RbNaS in P4/nmm was studied in ML-DFT-HSE06, where its ε_∞ equals 3.28.

Within ML-DFT-HSE06, CsLuZnO3 in Cmcm is found to have an ε_∞ of 3.36.

Cu2CdSiTeS3 in Cm was studied in ML-DFT-HSE06, where its ε_∞ equals 6.72.

MgNiCo5O12 in P1 was studied in ML-HSE06, on the structure from r²SCAN+U, where its ε_∞ equals 6.88.

ScZn8In7O20 in C2/m was studied in ML-DFT-HSE06, where its ε_∞ equals 3.91.

ordered Ba1.2SrCa0.8Ti2O7 in Fmm2 was studied in ML-DFT-HSE06, where its ε_∞ equals 4.49.

MgBe4Se5 in R3m was studied in ML-r²SCAN and r²SCAN+rVV10, where its ε_∞ equals 5.33.

Within ML-DFT-HSE06, K7NaFe7CoF32 in P-1 is found to have an ε_∞ of 2.20.

NpSi3Pb2S7 in Pbam was studied in ML-DFT-HSE06, where its ε_∞ equals 7.06.

Within ML-DFT-HSE06, CaLa2Te2O2 in R3 is found to have an ε_∞ of 6.04.

Ba2Ta6O15(SO3)2 in C2/c was studied in ML-DFT-r2SCAN, where its ε_∞ equals 4.16.

Within ML-DFT-HSE06, Li3GaB4P2O14 in P-1 is found to have an ε_∞ of 2.62.